At the ML-r2SCAN+U level, Fe3MnTa2O9 (space group P-3m1) (at 300 K) shows a percentage share of four-phonon interactions in the scattering of heat-conducting phonons of 9.
According to ML-r2SCAN shifted to the HSE06 gap, Rb2Pb2Si2O7 (space group P-3m1) has an ideal solar cell efficiency η (thickness L = 0.5 μm, direct absorption) of 0 %.
According to ML-r2SCAN+rVV10 shifted to the HSE06 gap, C₆O₄F₃N (space group P4₂/mcm) has a refractive index n_c at 589 nm of 1.7.
According to ML-r2SCAN, Gd₂O₂S (space group P3̄m1) has a universal anisotropy factor A_U of 0.11.
At the ML-r2SCAN with HSE06 band edges level, ScAg4 on Si(111), with segregated Be (remark: this method failed a lab check) shows a Schottky barrier Φ_p of 0.7 eV.
According to ML-r2SCAN, KHfO(AsO₄) (space group Pna2₁) has a m*_DOS,h of 7 mₑ.
At the ML-r2SCAN level, SrBe₂Si₂O₇ (space group P1̄) shows a vibrational zero-point energy of 99 meV/atom.
At the ML-r2SCAN level, Ba₂Au₃In₅ intermetallic (space group Ibam) shows a cohesive energy with SOC of 3.2 eV per atom.
According to ML-r2SCAN + spin-orbit coupling, Ag2CaThS4 (space group P2/m) has a r2SCAN E_g w/ SOC of 1.9 eV.
According to ML-r2SCAN, Cu₂HgGeS₄ (space group Pmn2₁) has a largest shear piezoelectric modulus d of 10 pC/N.
At the ML-r2SCAN + spin-orbit coupling level, La₂TeF₄ (space group P4₂/mnm) shows a conduction-band spin splitting of 0 meV.
At the ML-r2SCAN level, BiLuS₃ (bismuth lutetium sulfide) (space group R3c) shows an ε_0 − ε_∞ of 26.
At the ML-r2SCAN level, La₇Pd₁₇As₁₂ (lanthanum palladium arsenide) (space group C2/m) shows a universal anisotropy factor A_U of 0.15.
According to ML-r2SCAN+rVV10, ordered AlSe₀.₇₅S₀.₂₅ (space group P6₃mc) has an incompressibility K of 24 GPa.
At the ML-r2SCAN level, ZrTeO₅ (space group C2/c) shows a first-order pressure coefficient of the electronic gap of 50 meV/GPa.
According to ML-r2SCAN+rVV10, Si₄H₆N₁₄Ni (space group P1̄) has a J_s of 0.04 T.